Machine-learning estimates, not calculations

crystal; functional; remark; work of separation [J/m²]
Pnma Ru₂Si(010) with a R3̄m Y₂C(101̄4) overlayer; surrogate r2SCAN+rVV10; -; 3.09
K(110) on NbSi2(11−21) (C40 structure); surrogate r2SCAN+rVV10; this method has passed no lab check, and failed one on pairs that react; 1.01
Fm3̄m SrCl₂(110) with an Im3̄m Nb(110) overlayer; surrogate r2SCAN+rVV10; this method failed a lab check: work of separation; 0.72
P4/mcc NbTe₄(111) with an I4/mmm Mn₂Au(001) overlayer; surrogate r2SCAN+rVV10; -; 2.03
Fm3̄m Li₂Te(111) with a Pm3̄m AuZn(111) overlayer; surrogate r2SCAN+rVV10; this method failed a lab check: work of separation; 1.01
Fm3̄m TaC(100) with an Im3̄m Li(110) overlayer; surrogate r2SCAN+rVV10; -; 1.76
P4₂/mnm MnO₂(110) with a Cmcm TiSi₂(001) overlayer; surrogate r2SCAN+rVV10; this method failed a lab check: work of separation; 2.52
Pm3̄m TbMg(100) with a Pm3̄m YbHg(111) overlayer; surrogate r2SCAN+rVV10; -; 2.1
Pnnm FeSe₂(010) with a Fm3̄m HfN(100) overlayer; surrogate r2SCAN+rVV10; this method failed a lab check: work of separation; 1.59
P6/mmm BaAg₅(0001) with a Pnma TiB(101) overlayer; surrogate r2SCAN+rVV10; -; 2.65
aluminium diboride-structured MgB₂(101̄1)/CuZn(110) interface; surrogate r2SCAN+rVV10; this method has passed no lab check, and failed one on pairs that react; 2.42
I4/mcm Hf₂Si(101) with a P6/mmm ScB₂(0001) overlayer; surrogate r2SCAN+rVV10; -; 4.66
P6₃/mmc C(0001) with a Pm3̄m PdCu₃(110) overlayer; surrogate r2SCAN+rVV10; -; 0.68
I4₁md TaP(101) with a R3̄m Ti₈C₅(0001) overlayer; surrogate r2SCAN+rVV10; -; 4.59
Pm3̄m NdHg(111) with an I4/mcm CoSn₂(100) overlayer; surrogate r2SCAN+rVV10; -; 2.2
P-3m1 Sb2Te(0001) on P63mc CdS(0001)A; surrogate r2SCAN+rVV10; this method failed a lab check: work of separation; 0.27
Pmn2₁ Cu₂MgSiS₄(010) with a P6/mmm TiB₂(0001) overlayer; surrogate r2SCAN+rVV10; this method failed a lab check: work of separation; 2.78
R3m ZrCl₂(0001) with a P3̄m1 NiTe₂(0001) overlayer; surrogate r2SCAN+rVV10; this method failed a lab check: work of separation; 0.26
Fd3̄m Gd₂Ti₂O₇(110) with an Imm2 Cu₂GeTe₃(010) overlayer; surrogate r2SCAN+rVV10; this method failed a lab check: work of separation; 0.43
P6₃/mmc AuSn(101̄0) with a P2₁/m ZrTe₃(001) overlayer; surrogate r2SCAN+rVV10; -; 0.57
Pnma SrCaGe(001) with a R3̄m SrSn₂As₂(0001) overlayer; surrogate r2SCAN+rVV10; this method failed a lab check: work of separation; 0.7
P3̄m1 Ge₂Sb₂Te₅(0001) with a Pm3̄m HoTl(110) overlayer; surrogate r2SCAN+rVV10; this method failed a lab check: work of separation; 1.22
C2/m NbSb₂(101̄) with an Im3̄m Ta(100) overlayer; surrogate r2SCAN+rVV10; -; 2.76
P4₂/mnm MoO₂(001) with a P6̄m2 WN(0001) overlayer; surrogate r2SCAN+rVV10; -; 3.65